Machine-learning estimates, not calculations

1. zincblende ZnS, Si diffusing interstitially, 4+ charge state: surrogate r²SCAN migration barrier 2.14 eV
2. SiC (P63mc), Li migration by the vacancy mechanism, 4H, on C's site, paired with a vacancy of C, charge -1: ML-HSE06 migration barrier 4.88 eV
3. anatase TiO2, Mn diffusing interstitially, 2+ charge state: estimated r²SCAN migration barrier 0.79 eV
4. orthorhombic Si2N2O, Re diffusing interstitially, 1+ charge state: ML-predicted HSE06 migration barrier 0.86 eV